A fitted model's guesses for possibly hypothetical materials (not simulated directly):

- CaTi2S4 (P2/m): ML-vdW-DF-cx estimated E_gap 0.0 eV
- CuPuF6 (P-1): ML-r²SCAN estimated E_gap 0.8 eV
- FeCo15Ni2Rh3 (Cmcm): ML-r²SCAN estimated E_gap 0.0 eV
- BiIrSe (P2₁3, No. 198): ML-r2SCAN+rVV10 estimated E_gap 0.8 eV